Estimates for ideal, clean interfaces

Cmcm NbB(001) on P-3m1 TiTe2(0001)
functional: surrogate r²SCAN+rVV10
work of separation (WoS): 1.4 J m⁻²

Fd-3m Ge(111) on I4/mmm Sr4P2O(001)
functional: surrogate r²SCAN+rVV10
work of separation (WoS): 1 J m⁻²